Estimates, from a fitted model

Columns: ML-estimated coefficient of linear thermal expansion [10⁻⁶/K]; ML-estimated volume per atom V₀ [Å³]; ML-estimated bulk modulus [GPa]
HgC3Br13, 36.8 31.1 8.6
TiV₂Al, 9.4 15.01 134
NaGaAs₂O₇, 8.9 11.94 84
Li0.3TaS0.8Te1.2, 13.9 22.9 51
SiTe4W, 10.2 27.4 33.5
Ir₀.₄Re₀.₆, 5.7 14.35 370
Ca2SrSi2O7, 9.6 13.64 96
RbAs₃H₂O₉, 18.1 13.01 39.9
Tl₀.₄₅Ir₀.₅₅, 9.9 18.84 143
CaVF₆, 17.0 15.92 16.2
Cu2Ti4Se, 11.9 15.47 132
Be₂NbN₃, 7.1 9.12 205
RbGa₅O₈ [Pbca], 8.9 13.03 100
FeB₁₂, 8.1 7.04 230
KBaZrF₇, 21.5 15.45 38.5
HVO2(SeO3), 20.0 12.22 35.0
Hf₂TaAlN₂, 7.2 13.70 216
HfCd₂, 13.8 20.7 92
ZnTa1.45Nb0.55O6, 6.6 11.35 184
Li₀.₉₄Ti₀.₆Ni₀.₄O₂, 14.4 9.08 133
Pt₀.₉₈Sb₀.₀₂, 9.2 15.18 283
AgBPb, 16.2 17.94 72
Co2AgSb2, 13.7 17.30 109
BaGeN₂, 9.1 16.29 102
Li₃ErB₂O₆, 11.6 10.09 88
CaN, 16.3 17.34 65
Hf₀.₉₇Rh₀.₀₃C, 7.3 12.68 244
SrAgVO₄, 11.3 14.58 73
Ba₅As₃O₁₂, 15.7 15.97 73
SrZr0.53Ti0.47O3, 9.0 12.89 154
V₀.₆₆Mo₀.₃₄, 7.4 14.34 216
NdCoSiSe2O3, 10.2 16.89 70